Q: What does ML-DFT-r2SCAN give for Tl in Cu at 750 K?
A: The free energy of solute segregation to grain boundaries is -0.73 eV.

Task: estimate the ML-DFT-r2SCAN result for ruthenium containing dissolved gallium at 550 kelvin.
Answer: free energy of solute segregation to grain boundaries -0.53 eV

Q: What does ML-DFT-r2SCAN give for molybdenum containing dissolved nitrogen at 850 kelvin?
A: The free energy of solute segregation to grain boundaries is -2.08 eV.

Q: What does ML-DFT-r2SCAN give for Cl in Pd at 800 K?
A: The free energy of solute segregation to grain boundaries is -0.82 eV.

Q: What does ML-DFT-r2SCAN give for cobalt containing dissolved niobium at 500 kelvin?
A: The free energy of solute segregation to grain boundaries is -0.55 eV.

Task: estimate the ML-DFT-r2SCAN result for Te in Mo at 700 K.
Answer: free energy of solute segregation to grain boundaries -1.34 eV

Task: estimate the ML-DFT-r2SCAN result for platinum containing dissolved carbon at 550 kelvin.
Answer: free energy of solute segregation to grain boundaries -0.36 eV

Task: estimate the ML-DFT-r2SCAN result for Ca in Cu at 650 K.
Answer: free energy of solute segregation to grain boundaries -1.36 eV